Predictions of a model fitted to DFT for possibly hypothetical materials (not simulated directly).

| compound | symmetry | functional | maximum longitudinal piezoelectric coefficient d_33* [pC/N] |
|---|---|---|---|
| SbTa2O5N | Pmn21 | ML-r2SCAN+U and HSE06 | 14.5 |
| Ba3Lu4S9 | R3 | ML-DFT (r2SCAN) | 4.0 |
| Zn3In2O6 | P3m1 | ML-r2SCAN+rVV10 and r2SCAN | 3.9 |
| Mg2YVO6 | R3 | ML-DFT (r2SCAN) | 16.7 |
| Cs3Rb9Ta12B8O48 | Cmc21 | ML-DFT (r2SCAN) | 4.4 |
| Bi7InGe6O24 | R3 | ML-DFT (r2SCAN) | 15.8 |
| GaZrTaO6 | P4_2nm | ML-DFT (r2SCAN) | 2.6 |
| Zn3Fe2Al4Te12 | P1 | ML-DFT (r2SCAN) | 2.8 |
| BaNiC2 | Amm2 | ML-DFT (r2SCAN) | 3.3 |
| CdGaScTeSe3 | P1 | ML-r2SCAN+rVV10 and r2SCAN | 5.7 |
| AgSr2AlS4 | I-42m | ML-DFT (r2SCAN) | 8.4 |
| K(NH3)2NH2 | C2221 | ML-r2SCAN+rVV10 and r2SCAN | 1.3 |
| Zn4TeSe2S | I-42m | ML-r2SCAN+rVV10 and r2SCAN | 0.1 |
| AgZn2BS4 | I-42m | ML-DFT (r2SCAN) | 1.7 |
| MgZrO3 | R3c | ML-DFT (r2SCAN) | 3.8 |
| VReGe | F-43m | ML-DFT (r2SCAN) | 3.3 |
| CrPbMoO6 | P42nm | ML-r2SCAN+U and HSE06 | 3.4 |
| ZnMg3O4 | I-42m | ML-DFT (r2SCAN) | 6.9 |
| Ca3Y4O9 | R3 | ML-DFT (r2SCAN) | 6.1 |
| SrCaHgGaO5 | C2 | ML-r2SCAN+U and HSE06 | 6.3 |
| Na2NbGa2Rh9O20 | F-43m | ML-DFT (r2SCAN) | 2.0 |
| Ba5(BiO3)3Br | C2221 | ML-DFT (r2SCAN) | 1.4 |
| NH4Ca2(YO3)F2 | R3 | ML-r2SCAN+rVV10 and r2SCAN | 9.1 |
| Ba2Mg(PO4)2 | P1 | ML-r2SCAN and HSE06 | 3.2 |